formula; symmetry; method; reflectance (650 nm) [%]
intermetallic La2Ag3PdGa4; #115; ML-r2SCAN; 63.4